A fitted model's guesses (not simulated directly).

compound, space group, functional, predicted energy gap [eV]
Y4Rh3Zn, P4/mmm, ML-GGA-PBEsol, 0.00